Surrogate-model predictions

* platinum (111) on a LiC (101) substrate: ML-predicted r2SCAN+rVV10 (remark: this method failed a lab check: work of separation) work of interfacial separation 1.8 J/m²
* Ga(010) on NbO(110) (niobium monoxide structure): ML-predicted r2SCAN+rVV10 (remark: this method has passed no lab check, and failed one on pairs that react) work of separation (WoS) 2.5 J/m²
* titanium disilicide (010) [Fddd] on a hexagonal carbon (0001) substrate: ML-predicted r2SCAN+rVV10 work of interfacial separation 0.3 J/m²
* PtIn2 (111) on an A15 tungsten (111) substrate: ML-predicted r2SCAN+rVV10 work of interfacial separation 3.4 J/m²
* P63/mmc La(0001) on Fm-3m Co2FeAl(110): ML-predicted r2SCAN+rVV10 work of interfacial separation 3.1 J/m²
* ruthenium (0001)/SnO2-terminated barium stannate (001): ML-predicted r2SCAN+rVV10 (remark: this method failed a lab check: a work of adhesion's change between two substrates) work of separation (WoS) 2 J/m²
* TbZn (100) on a cubic carbon (110) substrate: ML-predicted r2SCAN+rVV10 (remark: this method failed a lab check: work of separation) work of interfacial separation 4.7 J/m²
* platinum diselenide (0001) on a Nb3Au (111) substrate: ML-predicted r2SCAN+rVV10 work of interfacial separation 2.6 J/m²